According to ML-r²SCAN, LiMg2MnN4 [Pmn21] has an energy separation between the two lowest conduction bands of 0.06 eV.
According to ML-r2SCAN+rVV10, Sr4Ca2Ce3Cd3Te5O10 [R-3] has an energy separation between the two lowest conduction bands of 0.03 eV.
According to ML-r²SCAN, InBF4 (indium(I) tetrafluoroborate) [P6_3/mmc] has an energy separation between the two lowest conduction bands of 0.62 eV.
At the ML-r²SCAN level, GeNbO4 [P2_1/c] shows an energy separation between the two lowest conduction bands of 0.06 eV.
At the ML-r2SCAN+rVV10 level, SrAl2Te4 [I422] shows an energy separation between the two lowest conduction bands of 1.66 eV.
At the ML-r2SCAN+rVV10 level, Ba2HgSnSe5 [Cmc21] shows an energy separation between the two lowest conduction bands of 0.61 eV.
According to ML-r²SCAN, BaLu2ZnO5 [Pnma] has an energy separation between the two lowest conduction bands of 0.18 eV.
According to ML-r2SCAN+rVV10, BiAuSc2O6 [P1] has an energy separation between the two lowest conduction bands of 2.11 eV.
At the ML-r²SCAN level, YScCS [P63mc] shows an energy separation between the two lowest conduction bands of 0.71 eV.
At the ML-r²SCAN level, RbNbV2O8 [P1] shows an energy separation between the two lowest conduction bands of 0.22 eV.
According to ML-r²SCAN, BaHf(PO4)2 [P-3m1] has an energy separation between the two lowest conduction bands of 0.42 eV.
According to ML-r²SCAN, Mn4Al3Fe6H9F30 [R3] has an energy separation between the two lowest conduction bands of 0.05 eV.